ML estimates for materials that may not exist:

PtSr<sub>2</sub>Zn<sub>6</sub> (C2/m) by ML-DFT-r2SCAN -> plasma frequency 4.3 eV
YCrSb<sub>4</sub>Zn (P4/mmm) by ML-DFT-r2SCAN -> plasma frequency 4.2 eV
Ba<sub>5</sub>P<sub>3</sub> (C2/m) by ML-r²SCAN+rVV10 -> plasma frequency 0.5 eV
RuV<sub>2</sub>Ga<sub>3</sub> (F-43m) by ML-DFT-r2SCAN -> plasma frequency 2.2 eV
TiV2Ga2 (P4/mbm) by ML-DFT-r2SCAN -> plasma frequency 2.4 eV
Y<sub>5</sub>Hf<sub>2</sub>In<sub>8</sub>Ga (C2/m) by ML-DFT-r2SCAN -> plasma frequency 2.9 eV
Rb<sub>2</sub>Bi<sub>3</sub>S<sub>6</sub> (C2/m) by ML-DFT-r2SCAN -> unscreened plasma frequency ω<sub>p</sub> from the r²SCAN functional 1.5 eV
Al4AgGa3 (Pmma) by ML-DFT-r2SCAN -> plasma frequency 8.1 eV
Rh<sub>3</sub>SnB (P2<sub>1</sub>/m) by ML-DFT-r2SCAN -> plasma frequency 2.9 eV
In<sub>7</sub>SnBi<sub>5</sub> (Cm) by ML-r²SCAN+rVV10 -> plasma frequency 4.0 eV
Cr<sub>2</sub>Ge (P-4m2) by ML-DFT-r2SCAN -> plasma frequency 2.2 eV
V<sub>5</sub>Fe<sub>4</sub>Ru (Pmmm) by ML-DFT-r2SCAN -> plasma frequency 4.3 eV
Ti<sub>4</sub>MoCo<sub>5</sub> (P4/mmm) by ML-DFT-r2SCAN -> plasma frequency 3.7 eV
BaZn<sub>3</sub>Al<sub>2</sub> (Cmcm) by ML-r²SCAN+rVV10 -> plasma frequency 3.4 eV
Sc<sub>3</sub>Ti<sub>6</sub>C<sub>3</sub>N<sub>5</sub> (R-3) by ML-DFT-r2SCAN -> plasma frequency 3.5 eV
Mg<sub>2</sub>Ru<sub>3</sub>Sn (P-3m1) by ML-DFT-r2SCAN -> plasma frequency 5.5 eV
La5Zr3IrPt3 (I4/mmm) by ML-DFT-r2SCAN -> plasma frequency 3.0 eV
CsNiAl<sub>2</sub>Si (P4/nmm) by ML-r²SCAN+rVV10 -> plasma frequency 3.9 eV
Ba<sub>4</sub>Sc<sub>3</sub>SbPtS<sub>2</sub> (C2/m) by ML-r²SCAN+rVV10 -> plasma frequency 1.5 eV
RuPd<sub>3</sub>As<sub>2</sub> (Ibam) by ML-DFT-r2SCAN -> plasma frequency 2.6 eV
Si<sub>2</sub>GeW<sub>3</sub> (Pnma) by ML-DFT-r2SCAN -> plasma frequency 2.9 eV
Al<sub>3</sub>Zn<sub>2</sub>GaCo<sub>6</sub> (Fm-3m) by ML-DFT-r2SCAN -> plasma frequency 4.1 eV
La2ZnGa3 (Fmmm) by ML-DFT-r2SCAN -> plasma frequency 2.9 eV
SnSrPdAg (R3m) by ML-DFT-r2SCAN -> plasma frequency 5.2 eV